Surrogate-model predictions

Task: estimate the estimated r2SCAN+rVV10 result for PrHg(111) on top of WS2(0001) (remark: this method failed a lab check: work of separation).
Answer: ideal work of separation (W_sep) 1.17 J/m²

Task: estimate the estimated r2SCAN+rVV10 result for TeO2(110) on top of Rb2Se3(110).
Answer: ideal work of separation (W_sep) 0.73 J/m²

Q: What does estimated r2SCAN+rVV10 give for RbAu(110) on top of MgSe(100)?
A: The ideal work of separation (W_sep) is 0.54 J/m².

Q: What does estimated r2SCAN+rVV10 give for CdTe(110) on top of K2Te(110)?
A: The ideal work of separation (W_sep) is 0.42 J/m².